formula & symmetry & system & functional & remark & result \\
\hline
amorphous Si54Mg41B5 oxide & - & - & ML-r2SCAN with HSE06's shift & a learned potential made the glass; this method failed a lab check & predicted Tauc optical gap 6.1 eV \\
amorphous Si$_{0.78}$Y$_{0.22}$O$_{0.756}$N$_{0.756}$ & - & - & ML-r²SCAN & a learned potential made the glass & static dielectric constant ε$_0$ 10 \\
Ir & Fm-3m & dilute Si solute & ML-r²SCAN & - & dissolution energy from the elemental solute -0.4 eV \\
NiCuSn$_4$ & P4/mmm & - & ML-r²SCAN & - & B$_0$ 81 GPa \\
junction between GaSb and In$_{0.4375}$Ga$_{0.5625}$As$_{0.75}$Sb$_{0.25}$ (substrate: InAs$_{0.5}$P$_{0.5}$(001)) & - & - & ML-HSE06 + spin-orbit coupling & this method failed a lab check & conduction band offset (In$_{0.4375}$Ga$_{0.5625}$As$_{0.75}$Sb$_{0.25}$ relative to GaSb) -0.8 eV \\
Zr2IrZn & Fm-3m & - & ML-GGA-PBEsol & - & B$_0$ 159 GPa \\
IrRuIn$_2$ & Cmcm & - & ML-r²SCAN & - & E$_{form}$ 0.0 eV/atom \\
Cs$_2$HgSe$_2$ & Pbam & - & ML-r2SCAN and r2SCAN+rVV10 & - & high-frequency dielectric constant ε$_∞$ 3.8 \\
Co3Si5Sb & P-3m1 & - & ML-r²SCAN & - & B$_0$ 111 GPa \\
Ba$_2$SmMgN$_3$ & P2$_1$ & N vacancy ($\mathrm{V_{N}}$), growth conditions giving the lowest defect formation energy & ML-r2SCAN with HSE06 band edges & further charges may be stable & E$_{form}$ (E$_F$ at midgap) 0.3 eV \\
titanous fluoride (11$\bar{1}$) & C2/c & from the bulk band edges & ML-r²SCAN & - & ionization energy 5.8 eV \\
Cd$_2$ZnSe$_3$ & Imm2 & N-for-Se substitution ($\mathrm{N_{Se}}$) & ML-r2SCAN+rVV10 with HSE06 band edges & further charges may be stable & (0/-) CTL above the VBM 0.1 eV \\
Ba$_3$CaCuSi$_6$O$_{17}$ & Ama2 & - & ML-r²SCAN & - & B$_0$ 81 GPa \\
Re$_2$P on AlN(000$\bar{1}$) & - & - & ML-r²SCAN & - & interface energy 2.5 J/m^2 \\
Ba$_2$ScTaO$_6$ & Fm$\bar{3}$m & Al-for-Sc substitution ($\mathrm{Al_{Sc}}$) & ML-HSE & further charges may be stable & (+/0) CTL above the VBM 0.5 eV \\
Eu$_2$GeOsO$_8$ & C2 & neutral O vacancy ($\mathrm{V_{O}}$), O-rich conditions & ML-r²SCAN & - & E$_{form}$ 1.6 eV \\